# Predictions of a model fitted to DFT for possibly hypothetical materials (not first-principles results)

## film of Mo(110) on YF<sub>3</sub>(010)
ML-r²SCAN+rVV10 with HSE06 band edges results
Schottky barrier Φ<sub>n</sub>: 3.4 eV

## Ta(110) on LiF(110) (rock salt structure)
ML-r²SCAN+rVV10 with HSE06 band edges results
Schottky barrier Φ<sub>n</sub>: 4.9 eV

## film of Ir(001) on CaWO<sub>4</sub>(001)
ML-r²SCAN+rVV10 with HSE06 band edges results
Schottky barrier Φ<sub>n</sub>: 1.8 eV

## film of Pt<sub>3</sub>Sn(111) on MgGa<sub>2</sub>O<sub>4</sub>(001)
ML-r²SCAN+rVV10 with HSE06 band edges results
Schottky barrier Φ<sub>n</sub>: 2.0 eV

## film of Ag(111) on NaTaO<sub>3</sub>(001)
ML-r²SCAN+rVV10 with HSE06 band edges results
Schottky barrier Φ<sub>n</sub>: 0.3 eV

## Re(0001) on HfO2(210) (polar orthorhombic hafnia structure)
ML-r²SCAN+rVV10 with HSE06 band edges results
Schottky barrier Φ<sub>n</sub>: 2.5 eV

## film of Cu<sub>3</sub>Au(111) on NaCl(001)
ML-r²SCAN+rVV10 with HSE06 band edges results
Schottky barrier Φ<sub>n</sub>: 3.2 eV

## film of Pt(001) on BaF<sub>2</sub>(111)
ML-r²SCAN+rVV10 with HSE06 band edges results
Schottky barrier Φ<sub>n</sub>: 4.5 eV

## film of Pt<sub>3</sub>Sn(111) on YF<sub>3</sub>(001)
ML-r²SCAN+rVV10 with HSE06 band edges results
Schottky barrier Φ<sub>n</sub>: 5.0 eV

## film of Ga(010) on SnO2-terminated BaSnO<sub>3</sub>(001)
ML-r²SCAN+rVV10 with HSE06 band edges results
Schottky barrier Φ<sub>n</sub>: -0.3 eV

## film of Tl(0001) on CaSnO<sub>3</sub>(001)
ML-r²SCAN+rVV10 with HSE06 band edges results
Schottky barrier Φ<sub>n</sub>: 0.7 eV

## film of Zn(0001) on MgF<sub>2</sub>(110)
ML-r²SCAN+rVV10 with HSE06 band edges results
Schottky barrier Φ<sub>n</sub>: 2.4 eV

## Au(111) on KCl(001) (rock salt structure)
ML-r²SCAN+rVV10 with HSE06 band edges results
Schottky barrier Φ<sub>n</sub>: 3.8 eV

## film of Al<sub>3</sub>Sc(111) on diamond-structured C(110)
ML-r²SCAN+rVV10 with HSE06 band edges results
Schottky barrier Φ<sub>n</sub>: 4.1 eV

## film of Rh(001) on CdF<sub>2</sub>(110)
ML-r²SCAN+rVV10 with HSE06 band edges results
Schottky barrier Φ<sub>n</sub>: 0.9 eV

## film of Pt(111) on Ti-terminated CaTiO<sub>3</sub>(010)
ML-r²SCAN+rVV10 with HSE06 band edges results
Schottky barrier Φ<sub>n</sub>: 1.1 eV